Surrogate-model predictions

compound	method	work of separation [J m-2]
gold(111) [Fm-3m] on a V3B4(001) [Immm] substrate	ML-predicted r²SCAN+rVV10	3.54